Wherever a method is named below, the value is a machine-learned estimate of what it would give, not a calculation or measurement. Some random noise has been added.

At the ML-estimated HSE06 level, the neutral-pair binding energy (positive when the pair is more stable than its separate neutral parts) for the nearest-neighbour configuration of one Co atom in an interstitial position and substitutional Si on the O site in Sc2O3 (Ia-3) is 4.51 eV.
The binding energy (neutral pair relative to its separate neutral parts, positive if bound) for a single Ta interstitial and C substituting for As in adjacent positions in the AlAs lattice, according to ML-estimated HSE06, is 2.31 eV.
Note that the ML-estimated HSE06 binding energy for a single Au atom replacing Zn and Mn substituting for Zn side by side in zinc-blende ZnS (remark: all defects neutral) is 3.3 eV.
With ML-estimated HSE06, the pairwise binding energy for an extra Mn atom between lattice sites and As on the O sublattice on neighbouring sites in LaAlO3 (remark: all defects neutral) is about 3.6 eV.
The ML-estimated HSE06 value of the binding energy (cost of moving the two defects far apart, all species neutral) for wurtzite GaN with the C-on-Ga substitution sitting right next to Au at a site normally held by Ga is 3.2 eV.
For reference, the ML-estimated HSE06 binding energy (cost of moving the two defects far apart, all species neutral) for Bi at a site normally held by W paired with the Hf_W substitutional defect at nearest-neighbour distance in WS2 (P63/mmc) is about 0.5 eV.
With the ML-estimated HSE06 functional, the pair stabilization energy (energy saved by combining two neutral defects into a neutral complex) for the nearest-neighbour configuration of an interstitial Al atom and a single Na atom replacing B in cubic BN works out to 7.2 eV.
Modelling Zr at an interstitial site paired with an extra C atom between lattice sites at nearest-neighbour distance in rutile SnO2 with ML-estimated HSE06, one finds that the pair stabilization energy (energy saved by combining two neutral defects into a neutral complex) is 2.0 eV.
